Surrogate-model predictions for real and hypothetical materials:

According to ML-r²SCAN, DyAg₃Mn₂ [P6/mmm] has a B/G ratio of 2.4.